Estimates for ideal, clean interfaces

crystal	method	remark	work of separation [J/m²]
Pm-3m ScAl3(111) on P3121 GaAsO4(0001)	ML-r2SCAN+rVV10	this method failed a lab check: work of separation	2.3
Fm-3m HfN(100) on P63/mmc Li3As(0001)	ML-r2SCAN+rVV10	this method failed a lab check: work of separation	0.9
Hf₂Te(001) [C2/m]/SrO(100) [Fm3̄m]	ML-r2SCAN+rVV10	this method failed a lab check: work of separation	1
Sr₃SiO(010) [Pnma]/CaSO₄(010) [Cmcm]	ML-r2SCAN+rVV10	-	0.9